Calculated results with some random noise added

{"compound": "monoclinic HfO2", "space_group": "P21/c", "system": "nearest-neighbor Zr_Hf–Ta_Hf pair", "method": "approximate DFT-HSE06", "complex binding energy for (Ta_Hf–Zr_Hf)^{+} from Ta_Hf^{+} + Zr_Hf^{0} (> 0 is attractive) [eV]": -0.29}
{"compound": "4H-SiC", "space_group": "P63mc", "system": "nearest-neighbor Sc_Si–As_Si pair", "method": "approximate DFT-HSE06", "complex binding energy for Fermi energy at the conduction band edge (> 0 is attractive) [eV]": 0.67}
{"compound": "α-quartz SiO2", "system": "nearest-neighbor F_i–Ge_Si pair", "method": "approximate DFT-HSE06", "remark": "Ge_Si–F_i can rearrange into a lower defect; F_i can rearrange into a lower defect", "complex binding energy for Fermi energy at mid-gap (> 0 is attractive) [eV]": 0.2}